ML estimates for possibly hypothetical materials (not calculations):

When the N_O defect in monoclinic holmium tantalate [C2/c, No. 15] is calculated with ML-DFT-HSE06 (remark: further charges may be stable; 4f levels left out), the (0/−) CTL below the CBM is 3.8 eV.